Machine-learning estimates, not calculations

When the cadmium-zinc pair (Cd_In–Zn_In) in bixbyite In2O3 [Ia-3, no. 206] is calculated with estimated HSE06, the binding energy (positive if they attract) (Cd_In(-1) + Zn_In(0) → Cd_In–Zn_In(-1)) is 0.32 eV. When the gallium-carbon pair (Ga_O–C_i) in cubic Sc2O3 is calculated with surrogate HSE06 (remark: shallow levels aren't counted), the transition level below conduction band (-2/-3) is 0.97 eV. When interstitial bismuth diffusion in YF3 [Pnma, no. 62] (orthorhombic, 1- charge state) is calculated with ML-estimated HSE06, the migration barrier is 0.75 eV. We ran ML-predicted r²SCAN on Mn migration by the interstitial mechanism in YOF [R-3m] (rhombohedral, charge 0) and found that its migration barrier is 1.86 eV. We ran ML-estimated HSE06 on As on Ga's site next to P on As's site in zinc-blende GaAs [F-43m] and found that its binding energy (positive if they attract) (As_Ga(+1) + P_As(0) → As_Ga–P_As(+1)) is 0.12 eV. When the nitrogen-rhenium pair (N_O–Re_La) in rhombohedral LaAlO3 [R-3c, no. 167] is calculated with estimated HSE06 (remark: shallow levels aren't counted), the transition level above valence band (+3/+2) is 1.57 eV. We ran ML-predicted HSE06 on the strontium-vacancy pair (Sr_Zr–Vac_Hf) in HfZrO4 [Pc, no. 7] (alloy with ordered site occupancy) and found that its binding energy (positive if they attract) (Sr_Zr(-2) + v_Hf(0) → Sr_Zr–v_Hf(-2)) is 1.27 eV. When the boron-nitrogen pair (B_Si–N_i) in 4H-SiC is calculated with ML-predicted HSE06 (remark: shallow levels aren't counted), the transition level above valence band (0/-1) is 2.06 eV. We ran ML-predicted HSE06 on the aluminum-fluorine pair (Al_B–F_i) in cubic BAs and found that its binding energy (positive if they attract) (between neutral defects) is 0.41 eV. We ran estimated HSE06 on the aluminum-potassium pair (Al_Ti–K_i) in anatase (TiO2) and found that its binding energy (positive if they attract) (between neutral defects) is 3.22 eV. When interstitial hafnium diffusion in ZnS [F-43m, no. 216] (zinc-blende, 1+ charge state) is calculated with surrogate HSE06, the migration barrier is 1.3 eV. We ran surrogate HSE06 on interstitial Co next to interstitial N in wurtzite ZnO [P63mc] (remark: shallow levels aren't counted) and found that its transition level above valence band (+1/0) is 1.91 eV. We ran ML-predicted HSE06 on interstitial carbon neighboring interstitial vanadium in HfO2 [Pca2_1, no. 29] (remark: shallow levels aren't counted) and found that its transition level above valence band (-1/-2) is 4.82 eV. We ran ML-predicted HSE06 on the zinc-hydrogen pair (Zn_C–H_i) in diamond (C) and found that its binding energy (positive if they attract) (Zn_C(-1) + H_i(0) → Zn_C–H_i(-1)) is 3.47 eV. When interstitial sulfur diffusion in CaF2 [Fm-3m, no. 225] (fluorite-type, 2- charge state) is calculated with ML-estimated r²SCAN, the migration barrier is 0.99 eV. When interstitial scandium diffusion in Ga2O3 [C2/m, no. 12] (β-phase, 3+ charge state) is calculated with surrogate r²SCAN, the migration barrier is 0.78 eV.